Machine-learning estimates, not calculations

ML-r2SCAN+rVV10 predicts that Fm-3m Ca(100) on P63/mmc PtSb(10-10) has a work of separation per unit area of 1.99 J/m².
ML-r2SCAN+rVV10 predicts that a Lu(0001)/MgSiAs2(100) stack (remark: this method failed a lab check: work of separation) has a work of separation per unit area of 2.64 J/m².
ML-r2SCAN+rVV10 gives a Zn(0001)/KBr(100) stack (remark: this method failed a lab check: work of separation) a work of separation per unit area of 0.31 J/m².
ML-r2SCAN+rVV10 predicts that P6/mmm CoSn(10-10) on Im-3m W(110) has a work of separation per unit area of 4.09 J/m².
ML-r2SCAN+rVV10 predicts that Sn(100) on LaPO4(010) (monazite structure) (remark: this method failed a lab check: a work of adhesion's change between two substrates) has an interface separation energy of 0.37 J/m².
ML-r2SCAN+rVV10 gives a CoGa(110)/W2B(001) stack a work of separation per unit area of 4.64 J/m².
ML-r2SCAN+rVV10 predicts that a NbAs(001)/Sr(10-10) stack has a work of separation per unit area of 2.07 J/m².
ML-r2SCAN+rVV10 predicts that a LuS(100)/TmTl(100) stack has a work of separation per unit area of 2.08 J/m².
ML-r2SCAN+rVV10 predicts that Bi(0001) on WB(112) (α-MoB structure) (remark: this method has passed no lab check, and failed one on pairs that react) has an interface separation energy of 1.02 J/m².
ML-r2SCAN+rVV10 predicts that a NdTe(100)/YbIn(110) stack has a work of separation per unit area of 1.08 J/m².
ML-r2SCAN+rVV10 gives an Ag(110)/Ti2N(111) stack a work of separation per unit area of 2.53 J/m².
ML-r2SCAN+rVV10 gives an YMg(110)/PbTi3O7(100) stack (remark: this method failed a lab check: work of separation) a work of separation per unit area of 2.99 J/m².